{"formula": "tetragonal Ba2I3IrSi4", "sg": "No. 115", "xc": "ML-DFT-r2SCAN", "bulk modulus [GPa]": 34.4}
{"formula": "monoclinic PdFe3S8F48", "sg": "No. 12", "xc": "ML-r2SCAN+rVV10", "bulk modulus [GPa]": 16.4}
{"formula": "Ba2SrSO6", "sg": "Fm-3m", "xc": "ML-DFT-r2SCAN", "bulk modulus [GPa]": 116}
{"formula": "monoclinic Y7Co8O24", "sg": "No. 8", "xc": "ML-DFT-r2SCAN", "bulk modulus [GPa]": 190}
{"formula": "tetragonal Ta10CrSn5", "sg": "No. 97", "xc": "ML-DFT-r2SCAN", "bulk modulus [GPa]": 178}
{"formula": "NiAg4B4Pd7", "sg": "Pm-3m", "xc": "ML-DFT-r2SCAN", "bulk modulus [GPa]": 170}
{"formula": "TaH7C5NO2F5", "sg": "P-1", "xc": "ML-r2SCAN+rVV10", "bulk modulus [GPa]": 15.9}
{"formula": "GaAl4Sb5", "sg": "I-4", "xc": "ML-r2SCAN+rVV10", "bulk modulus [GPa]": 57}